Estimates, from a fitted model

# ML-estimated band-gap energy [eV]; ML-estimated volume per atom [Å³/atom]; ML-estimated formation enthalpy [eV/atom]
AgAlSnTe4, 0.95, 31.8, -0.33
KBi3CuO6, 1.63, 16.24, -1.3
K6W6Se2O25, 3.62, 15.40, -2.1
Ca3SnH8N2Cl12, 4.44, 18.71, -1.4
SmCuPbSe2.48S0.52, 1.30, 24.1, -1.1
GaAs0.03P0.97, 2.22, 20.4, -0.52
Na6HgSb3Te3Se8, 1.41, 28.4, -0.66
Zn0.3Mg0.7Ga2TeSe3, 2.43, 26.3, -0.8
Nd3ClO4, 4.40, 17.43, -3.6
Cs0.98Rb0.02AgCl2, 4.09, 30.0, -1.5
BaTiO2.91S0.09, 3.03, 13.09, -3.4
Ag2GdI5, 2.73, 36.2, -1.0
Tl2Se0.9S2.1, 1.33, 26.5, -0.24
Rb2PtBr0.1Cl5.9, 2.14, 27.1, -1.4
Cu2BaSn0.3Ge0.7S4, 2.33, 22.1, -1.0
Sr1.57Eu0.43GeSe4, 2.00, 28.0, -1.5